Estimated by a model fitted to DFT

ML-estimated HSE06 run on hexagonal La2O3 [P-3m1], N on O's site next to Se on O's site (remark: shallow levels aren't counted) finished: trap level E_t − E_v (2+/3+) = 1.93 eV
estimated HSE06 run on β-Ga2O3 [C2/m], Mo–Li defect pair (Mo(Ga)–Li(Ga)) (remark: shallow levels aren't counted) finished: trap level E_t − E_v (1−/0) = 2.91 eV
ML-estimated HSE06 run on GaAs, Cu–Ba defect pair (Cu(Ga)–Ba(Ga)) (remark: shallow levels aren't counted) finished: trap level E_t − E_v (0/1+) = 0.12 eV
ML-predicted HSE06 run on MgO, Ti–Ge defect pair (Ti(Mg)–Ge(Mg)) (remark: shallow levels aren't counted) finished: trap level E_t − E_v (0/1+) = 4.94 eV
ML-predicted HSE06 run on monoclinic HfO2 [P21/c], O on Hf's site next to interstitial Ni (remark: shallow levels aren't counted) finished: trap level E_t − E_v (0/1+) = 2.5 eV
ML-estimated HSE06 run on θ-Al2O3 [C2/m], N–Hf defect pair (N(i)–Hf(Al)) (remark: shallow levels aren't counted) finished: trap level E_t − E_v (2+/3+) = 0.16 eV
surrogate HSE06 run on GaN, Sc–La defect pair (Sc(Ga)–La(Ga)) (remark: shallow levels aren't counted) finished: trap level E_t − E_v (0/1+) = 0.23 eV
surrogate HSE06 run on ordered Hf0.5Zr0.5O2 [Pc], Mg–Al defect pair (Mg(Zr)–Al(Zr)), ordered alloy structure (remark: shallow levels aren't counted) finished: trap level E_t − E_v (1−/0) = 1.2 eV
surrogate HSE06 run on anatase TiO2 [I41/amd], Re on Ti's site next to W on Ti's site (remark: shallow levels aren't counted) finished: trap level E_t − E_v (1+/2+) = 3.34 eV
ML-HSE06 run on ZnO, Si–Al defect pair (Si(O)–Al(Zn)) (remark: shallow levels aren't counted) finished: trap level E_t − E_v (1+/3+) = 0.45 eV
surrogate HSE06 run on quartz (SiO2) [P3221], Na–N defect pair (Na(i)–N(i)) (remark: shallow levels aren't counted) finished: trap level E_t − E_v (2+/3+) = 0.24 eV
estimated HSE06 run on 2H-WSe2, Nb–Ga defect pair (Nb(W)–Ga(W)) (remark: shallow levels aren't counted) finished: trap level E_t − E_v (1−/0) = 0.45 eV
ML-predicted HSE06 run on h-BN [P63/mmc], Co–Si defect pair (Co(i)–Si(B)) (remark: shallow levels aren't counted) finished: trap level E_t − E_v (0/1+) = 2.88 eV
ML-estimated HSE06 run on diamond cubic Si [Fd-3m], Pd on Si's site next to Te on Si's site (remark: shallow levels aren't counted) finished: trap level E_t − E_v (1+/2+) = 0.25 eV
ML-predicted HSE06 run on bixbyite In2O3, Si–Be defect pair (Si(O)–Be(In)) (remark: shallow levels aren't counted) finished: trap level E_t − E_v (1+/3+) = 2.33 eV
ML-estimated HSE06 run on InP, S–Mo defect pair (S(P)–Mo(In)) (remark: shallow levels aren't counted) finished: trap level E_t − E_v (0/1+) = 0.94 eV
surrogate HSE06 run on monoclinic ZrO2, Ge–Ba defect pair (Ge(Zr)–Ba(Zr)) (remark: shallow levels aren't counted) finished: trap level E_t − E_v (2−/0) = 1.85 eV
estimated HSE06 run on GaSb, Cu–Te defect pair (Cu(i)–Te(Sb)) (remark: shallow levels aren't counted) finished: trap level E_t − E_v (0/2+) = 0.62 eV
ML-estimated HSE06 run on β-Si3N4 [P63/m], Si–P defect pair (Si(i)–P(N)) (remark: shallow levels aren't counted) finished: trap level E_t − E_v (2−/1−) = 4.77 eV
ML-HSE06 run on AlN, H–Mn defect pair (H(i)–Mn(Al)) (remark: shallow levels aren't counted) finished: trap level E_t − E_v (2−/0) = 4.08 eV
ML-predicted HSE06 run on HfSiO4 [I41/amd], Mg on Si's site next to Si on Hf's site (remark: shallow levels aren't counted) finished: trap level E_t − E_v (2−/1−) = 1.8 eV
ML-predicted HSE06 run on 4H-SiC [P63mc], N–S defect pair (N(i)–S(Si)) (remark: shallow levels aren't counted) finished: trap level E_t − E_v (1−/0) = 2.71 eV
ML-predicted HSE06 run on quartz-type GeO2, H–I defect pair (H(i)–I(O)) (remark: shallow levels aren't counted) finished: trap level E_t − E_v (0/2+) = 3.55 eV
ML-predicted HSE06 run on Si2N2O [Cmc21], Cu on Si's site next to Ti on Si's site (remark: shallow levels aren't counted) finished: trap level E_t − E_v (3−/2−) = 3.78 eV
ML-estimated HSE06 run on rutile SnO2 [P42/mnm], Mg–Al defect pair (Mg(Sn)–Al(Sn)) (remark: shallow levels aren't counted) finished: trap level E_t − E_v (0/1+) = 0.41 eV
ML-predicted HSE06 run on tetragonal SrTiO3 [I4/mcm], interstitial Ni next to interstitial vanadium (V, which isn't a vacancy) (remark: shallow levels aren't counted) finished: trap level E_t − E_v (2+/3+) = 2.56 eV
estimated HSE06 run on rhombohedral AlLaO3 [R-3c], N–B defect pair (N(O)–B(La)) (remark: shallow levels aren't counted) finished: trap level E_t − E_v (5+/6+) = 0.05 eV
ML-estimated HSE06 run on cubic Y2O3, N–As defect pair (N(O)–As(O)) (remark: shallow levels aren't counted) finished: trap level E_t − E_v (2−/0) = 3.41 eV
surrogate HSE06 run on GaP, Co–Cl defect pair (Co(i)–Cl(i)) (remark: shallow levels aren't counted) finished: trap level E_t − E_v (0/1+) = 0.76 eV